Predictions of a model fitted to DFT for materials that may not exist (not simulated directly):

ML-r²SCAN run on Li2TaAlIn4Au9 (R-3m) finished: Young's modulus = 60 GPa